# Learned estimates of DFT results for materials that may not exist (not first-principles results)

compound	space group	functional	lowest photon energy with direct absorption coefficient α_dir ≥ 10 μm⁻¹ [eV]
PaTiMoO6	P-31c	ML-r2SCAN+U shifted to the HSE06 gap	2.91